Estimates, from a fitted model

# ML-estimated electrical resistivity ρ [μΩ cm]; ML-estimated atomic volume [Å³/atom]; ML-estimated Debye temperature [K]; ML-estimated bulk modulus [GPa]; ML-estimated formation enthalpy [eV atom⁻¹]
Ge1 Nb1 Pd1 (#62) 140, 15.6, 320, 179, -0.53
Dy5 O3 110, 18.4, 300, 101, -2.4
Ag1 Al3 Tb1 23, 19.3, 370, 86, -0.44
HoMn2Ge2 (I4/mmm) 120, 17.3, 330, 96, -0.54
Eu2SnP2 270, 27, 250, 47.3, -1.1
Pb0.97Sn0.03 33, 30, 100, 41.8, -0.03
Zr4SPt2 350, 18.8, 220, 159, -1.2
Ba3 Na1 Si1 290, 44, 130, 15.9, -0.28
Li3NdH2 45, 15.0, 350, 30.4, -0.36
Cu3 La1 Pd1 26, 17.0, 230, 95, -0.35
CoNi2 5.6, 10.9, 460, 189, -0.03
Cu4 P4 Tm3 57, 16.7, 330, 101, -0.9
CaYGa3Sb12Os4 200, 23, 260, 96, -0.30
Cd1 Si1 Sr1 120, 26, 280, 51, -0.39
Nb5 O5 Tb9 90, 19.4, 250, 103, -1.5
C2 Ce3 Ge1 170, 22, 260, 77, -0.63
V₁.₇Ca₀.₃N 74, 11.4, 590, 205, -1.0